Estimated by a model fitted to DFT

Sr₂Si(001) [Pnma] covered by AgGaS₂(110) [I-42d] by surrogate r²SCAN+rVV10 → work of separation 1.42 J/m²
FeAl₆(001) [Cmcm] covered by Gd₂BiO₂(101) [I4/mmm] by surrogate r²SCAN+rVV10 → work of separation 1.47 J/m²
Pt₂Ge₃(100) [Pnma] covered by Nb₃S₄(10-10) [P6₃/m] by surrogate r²SCAN+rVV10 → work of separation 1.9 J/m²
F-43m CdSe(110) on Pnma BeAl2O4(010) by surrogate r²SCAN+rVV10 → work of separation 0.63 J/m²